At the ML-r2SCAN with HSE06 band edges level, TiP deposited on Si(111) (remark: this method failed a lab check) shows a hole injection barrier of 0.7 eV.
According to ML-r2SCAN+rVV10, Na2MnTe2 (Ibam) (at 300 K) has a constant-volume heat capacity of 1.4 MJ/(m³ K).
According to ML-r2SCAN, SrCaCu15Ni2 (P4/mmm) has a lowest of the three principal unscreened plasma energies of 4.3 eV.
According to ML-r2SCAN, Sb2Co2O7 (Fd-3m) has a ΔH_f (incl. SOC) of -1.4 eV atom⁻¹.
At the ML-r2SCAN level, RuScZr₂ (P4mm, No. 99) shows an electronic DOS at the Fermi energy of 0.66 per eV per atom.
According to ML-r2SCAN+rVV10 shifted to the HSE06 gap, Cl₆GaK₂Y (R3̄, No. 148) has an optical absorption edge at 1 μm⁻¹ (direct transitions only) of 4.7 eV.
According to ML-r2SCAN, Al₃Fe (P4₂/mnm, No. 136) has a largest principal plasma frequency of 1.5 eV.
According to ML-r2SCAN, AuCeMg₂Zn (Pmna, No. 53) has an elastic modulus c33 of 88 GPa.